Machine-learning estimates, not calculations

Q: What does ML-r2SCAN+rVV10 give for the cubic CoSi (111)/rhombohedral ScCl3 (0001) interface (remark: this method failed a lab check: work of separation)?
A: The W_sep is 0.89 J/m2.

Task: estimate the ML-r2SCAN+rVV10 result for the fcc Au (111)/cubic V3Sb (110) interface.
Answer: W_sep 3.94 J/m2

Q: What does ML-r2SCAN+rVV10 give for the bcc Cr (100)/CsCl-type LiTl (100) interface?
A: The W_sep is 2.08 J/m2.

Task: estimate the ML-r2SCAN+rVV10 result for the orthorhombic Zn2SnO4 (011) [spinel (111)]/tetragonal MgSiAs2 (100) interface.
Answer: W_sep 2.66 J/m2

Task: estimate the ML-r2SCAN+rVV10 result for the trigonal ZrS2 (0001)/orthorhombic Ag2GeS3 (100) interface.
Answer: W_sep 0.26 J/m2

Q: What does ML-r2SCAN+rVV10 give for the hexagonal TiB2 (0001)/tetragonal MgF2 (101) interface (remark: this method failed a lab check: work of separation)?
A: The W_sep is 1.55 J/m2.

Q: What does ML-r2SCAN+rVV10 give for the cubic GaP (100)/tetragonal AlInP2 (001) [zincblende (100)] interface?
A: The W_sep is 2 J/m2.

Q: What does ML-r2SCAN+rVV10 give for the L21 Co2FeAl (111)/monoclinic V2O5 (001) interface (remark: this method failed a lab check: work of separation)?
A: The W_sep is 2.28 J/m2.

Q: What does ML-r2SCAN+rVV10 give for Al(001) on MoO2(−101) (tugarinovite structure) (remark: this method has passed no lab check, and failed one on pairs that react)?
A: The W_sep is 2.77 J/m2.

Q: What does ML-r2SCAN+rVV10 give for the cubic TiRu (100)/cubic ZrO2 (111) interface (remark: this method failed a lab check: work of separation)?
A: The W_sep is 2.67 J/m2.

Task: estimate the ML-r2SCAN+rVV10 result for P-6m2 MoC(10-11) on R-3m Sb(0001).
Answer: W_sep 1.67 J/m2

Task: estimate the ML-r2SCAN+rVV10 result for R-3m CsICl2(01-12) on R-3m RbLuS2(0001).
Answer: W_sep 0.24 J/m2

Task: estimate the ML-r2SCAN+rVV10 result for the cubic LaB6 (111)/hexagonal InN (10-10) interface (remark: this method failed a lab check: work of separation).
Answer: W_sep 1.79 J/m2

Task: estimate the ML-r2SCAN+rVV10 result for R-3m B13C2(01-12) on Fm-3m K2O(110) (remark: this method failed a lab check: work of separation).
Answer: W_sep 1.48 J/m2

Q: What does ML-r2SCAN+rVV10 give for Cmc21 K2S3(100) on P42/nmc HfO2(100)?
A: The W_sep is 0.77 J/m2.

Task: estimate the ML-r2SCAN+rVV10 result for Cmcm Pd3Te2(010) on Pm-3m CsBr(100) (remark: this method failed a lab check: work of separation).
Answer: W_sep 0.41 J/m2